crystal, symmetry, system, functional, remark, result
Rb2Sc2ZrTe6, C2/m, -, ML-r2SCAN, without LO-TO splitting, highest Γ-point phonon frequency 234 cm^-1
Ag, "P63/mmc, hexagonal", isolated Mn impurity, ML-r2SCAN, -, heat of solution ΔH_sol from the pure element 0.23 eV
HgIn(11-20) [R-3m]/LaAsTe(100) [Pnma] stack, -, -, ML-r2SCAN+rVV10, this method failed a lab check, ideal work of separation (W_sep) 0.98 J m-2
IrAg3, P63/mmc, -, ML-r2SCAN, -, average linear thermal expansion coefficient at 300 K 15.5 10⁻⁶/K
MgSTeZn, "R3m, rhombohedral", -, ML-HSE06, -, estimated energy band gap 2.41 eV
Al4La2PtZn3, "P-4m2, tetragonal", -, ML-r2SCAN, -, bulk modulus 87 GPa
GeKNbO5, "P-1, triclinic", -, ML-HSE06, -, enthalpy of formation -2.29 eV atom⁻¹
Ca3NbCr3CoS13, I4mm, (103) surface, ML-r2SCAN, -, surface energy 0.43 J m-2